These calculated values have been blurred a little, so none is exact

compound & system & functional & association energy (positive means attraction) for Lu_Hf′ + Ti_Hf′′ -> (Lu_Hf–Ti_Hf)′′′ [eV] \\
\hline
baddeleyite-type hafnium oxide & Ti_Hf-Lu_Hf associate & approximate HSE06 & 0.12 \\